# Properties predicted by machine learning for possibly hypothetical materials (not simulated directly)

[ML-DFT-r2SCAN] amorphous Fe57La22B16C5 (remark: a learned potential made the glass): energy of formation from the elements = 0.08 eV per atom
[ML-DFT-HSE06] In2Ti2O7 (Fd-3m), (110) surface, from the bulk band edges: IP = 7.24 eV
[ML-HSE06 with spin–orbit coupling] In0.1875Ga0.8125P/In0.75Al0.25P on GaAs(001) (remark: this method failed a lab check): ΔEv (first layer relative to the second layer) = 0.15 eV
[ML-DFT-r2SCAN] amorphous Nb46Fe25La17Ti12 oxide (remark: a learned potential made the glass): static k value = 23.0
[ML-r2SCAN+rVV10 with HSE06 band edges] Pnma IrGe(011)/Cc Cu₂SnS₃(010) Schottky contact (remark: this method failed a lab check): n-type Schottky barrier height = 0.05 eV
[ML-r2SCAN+rVV10] R3c ZnSnO₃(112̄0) with a Fm3̄m ThGe(100) overlayer (remark: this method failed a lab check): work of separation W_sep = 2.39 J m⁻²
[ML-DFT-r2SCAN] Ag₂Ca₅Sr₂ (Cmce): shear modulus = 7.9 GPa
[ML-DFT-r2SCAN] Rh₂Mg₃H₁₂ (R3): predicted band gap Eg = 3.26 eV
[ML-DD-RSH-CAM] AlTaO₄ (aluminum tantalate) (I4₁md), point defect Ta_Al (remark: further charges may be stable): E(+/0) - E_VBM = 4.41 eV
[ML-DFT-r2SCAN] WVTa₂ (C222): ΔHf = -0.04 eV per atom
[ML-DFT-r2SCAN] monoclinic silver(II) oxide (remark: without LO-TO splitting): ω_max(Γ) = 555 cm⁻¹
[ML-DFT-r2SCAN] LaAuAl6 (P4/mmm): predicted band gap Eg = 0.00 eV